Machine-learning estimates, not calculations

estimated HSE06 gives Cl on C's site next to Te on Si's site in 4H-SiC a binding energy (attraction positive) for Cl_C(+1) + Te_Si(0) → Cl_C–Te_Si(+1) of 1.74 eV. ML-predicted HSE06 gives Li substituting for Zr in the first coordination shell of a single Cl atom replacing O in monoclinic ZrO2 (P21/c) a neutral binding energy of 5.8 eV. ML-HSE06 predicts that Sr occupying one Hf site directly beside a single Se atom replacing O in polar orthorhombic HfO2 has a binding energy for all-neutral constituents of 2.57 eV. estimated HSE06 predicts that the 1NN complex of substitutional Ag on the Si site with an extra O atom between lattice sites in diamond cubic Si has a binding energy at E_F = the conduction band's bottom of 0.48 eV. ML-predicted HSE06 predicts that Zn on Al's site next to interstitial Mn in α-Al2O3 (remark: shallow levels aren't counted) has a ε(+4/+3) measured down from the conduction band edge of 8.05 eV.